{"formula": "Sr3Mn2Sb3Te10", "sg": "Fm-3m", "xc": "ML-r²SCAN+rVV10", "enthalpy of formation [eV/atom]": -0.80}
{"formula": "amorphous C58Y42 oxide", "xc": "ML-r²SCAN with HSE06's shift", "remark": "a learned potential made the glass; this method failed a lab check", "predicted Tauc optical gap [eV]": 6.10}
{"formula": "KNa₃Ga₄Se₆", "sg": "C2", "xc": "ML-r²SCAN+rVV10", "K0 [GPa]": 32.8}
{"formula": "junction between AgTaO₃ and PbGe₀.₇₅Zr₀.₂₅O₃ (substrate: LSAT(001))", "xc": "an ML model of a dielectric-dependent hybrid + spin-orbit coupling", "remark": "this method failed a lab check", "valence-band edge of AgTaO₃ above that of PbZr₀.₂₅Ge₀.₇₅O₃ [eV]": -0.03}
{"formula": "Li24V7SbO32", "sg": "R3m", "xc": "ML-HSE", "predicted bandgap energy [eV]": 5.24}
{"formula": "Y9Zr6Sb2As3S10", "sg": "I-4c2", "xc": "ML-r²SCAN+rVV10", "Drude plasma frequency [eV]": 3.72}
{"formula": "junction between Cd₀.₆₂₅Zn₀.₃₇₅Se and AlAs (substrate: InP(001))", "xc": "ML-HSE06 + spin-orbit coupling", "remark": "this method failed a lab check", "conduction-band edge of AlAs above that of Zn₀.₃₇₅Cd₀.₆₂₅Se [eV]": 0.61}
{"formula": "La(111) deposited on quartz-structured GeO₂(0001)", "xc": "ML-r²SCAN+rVV10", "remark": "this method failed a lab check", "work of interfacial separation per unit area [J/m²]": 2.95}